Values estimated by a neural network

ML-r2SCAN+rVV10 gives the ScAcO2Te(01-12) surface [No. 156] a surface energy γ of 0.74 J/m².